Q: What does ML-DFT-r2SCAN give for Ga2Sc2Tb3Li2 (space group Pm)?
A: The phonon cut-off frequency ν_max is 351 cm^-1.

Task: estimate the ML-DFT-r2SCAN result for an Al3GdO6(100) slab (space group P-1).
Answer: predicted surface band gap 4.35 eV

Task: estimate the ML-DFT-r2SCAN result for Pt3Ag6Y8Ce16 (space group C2/m).
Answer: Weiss temperature 91 K

Q: What does ML-DFT-r2SCAN give for InEr3S6 (space group Pnnm) (at 300 K)?
A: The 50% thermal conductivity accumulation frequency is 45.0 cm^-1.

Q: What does ML-r²SCAN + SOC give for Tl12H11Br2ClO2 (space group P-1)?
A: The VB spin-splitting coefficient α is 0.0000 eV Å.

Q: What does ML-r²SCAN+rVV10 give for I-42d CuBSe2(110) on Fm-3m HfO2(111)?
A: The interface dipole is 0.56 eV.

Task: estimate the ML-r²SCAN+rVV10 result for melt-quenched amorphous Ga0.12Ge0.35Se0.15S0.38 (remark: a learned potential made the glass).
Answer: mean bond length 2.379 Å

Q: What does ML-DFT-r2SCAN give for Zn4Ag5Ni (space group P-3m1)?
A: The universal anisotropy index A^U is 5.9.

Q: What does ML-r²SCAN+rVV10 shifted to the HSE06 gap give for Sr3As2 (space group P-3m1)?
A: The energy at which direct absorption first reaches 10 per micrometre is 2.22 eV.

Q: What does ML-r²SCAN+rVV10 give for P63/mmc V2GaC(0001) on Pna21 HgSiN2(010)?
A: The shortest interfacial contact distance is 1.92 Å.

Q: What does ML-DFT-r2SCAN give for Ba3Li4CaCu4O8 (space group Pbca)?
A: The atomic volume is 14.1 Å^3/atom.

Task: estimate the ML-DFT-r2SCAN result for Pd2Zn5 (space group P63/mmc).
Answer: imaginary dielectric function ε2 (interband only) at 5 eV 5.65

Q: What does ML-DFT-r2SCAN give for Y2NiEr8 (space group C2/m)?
A: The imaginary dielectric function ε2 (interband only) at 0.5 eV is 64.

Task: estimate the ML-DFT-r2SCAN result for PdNbTi (space group Cmcm).
Answer: DOS(EF) 0.79 per eV per atom

Q: What does ML-r²SCAN shifted to the HSE06 gap give for Ca5Te3O14 (space group Cmce)?
A: The energy at which direct absorption first reaches 1 per micrometre is 4.35 eV.

Task: estimate the ML-DFT-r2SCAN result for Al3Zr2 (space group Fddd).
Answer: R(650 nm) 51.7 %